Estimates, from a fitted model

For each compound: ML-estimated static dielectric constant ε(0); ML-estimated Debye characteristic temperature [kelvin]; ML-estimated energy gap [electron-volts]; ML-estimated hardness H [GPa]; ML-estimated average volume per atom [Å³]
LiAuO2 10.2 305 1.91 4.03 11.10
DyEuO3 19.3 384 3.83 8.5 14.32
NRb3 8.3 103 1.06 0.59 44.1
Na5Ca2AlV4O16 8.6 455 3.43 4.56 13.53
Cu2FeAsO6 [P21/c] 10.6 399 2.22 6.0 11.66
CoFeNb2O7 20.4 454 1.80 7.3 11.38
O3RhYb 16.4 395 1.72 11.8 11.06
Ti0.25Zr0.25Te0.01Hf0.24Sn0.25O2 28.9 486 3.57 9.2 11.50
CeO6SiTa 22.6 447 3.16 9.2 13.05
PbSn0.42Ti0.58O3 736 309 3.31 4.10 13.13
BiMnSe3 35.6 173 0.55 1.35 25.2
Ba2YbNb0.9Ta0.1Ce0.018O6.036 34.2 397 3.88 8.3 14.73
Al1.62Ga2.38Bi2O9 15.3 420 2.95 7.8 12.31
CuF4H12N2O2 4.89 362 3.94 1.38 8.18
Ti0.25Hf0.2475Zr0.25Sn0.25Ge0.0025O2 26.8 490 3.65 9.4 11.45
Sr5Ta2.75Nb1.25O15 33.8 404 4.14 7.6 13.38
Cd6H12Hf6O24 15.1 366 4.43 4.90 10.28
Cl6Cr 5.3 166 1.62 0.80 26.1
Co2.9In0.1O4 12.1 524 1.46 12.7 9.40
As2Se6Te 27.1 172 1.27 0.88 26.3
Ge2NiO7Sr2 9.1 398 4.02 5.3 14.71
BaZn4Au2O8 [I4/mmm] 11.4 292 2.18 5.0 13.84
B3Ba4O10Sm [Cm] 12.2 327 5.30 4.91 15.40
AgB2NaS4 7.9 246 2.89 2.63 19.02
CaO8Ta2Ti 41.6 461 3.72 8.0 11.86
BHO6SrW 12.2 358 3.96 4.91 11.90
Ba3O15P4Sr2 [P-3m1] 10.7 390 7.24 4.15 14.44
NbO6PrSr2 32.6 413 3.81 6.7 14.69
tin(IV) chloride [C2/c] 4.64 135 4.61 0.57 31.6
BaCl6H16O8Zn2 [P-1] 6.2 270 6.16 0.76 12.76
MgI 11.0 183 2.54 0.80 29.9
Se7Si2Sr2Zn 9.6 234 3.07 2.63 26.4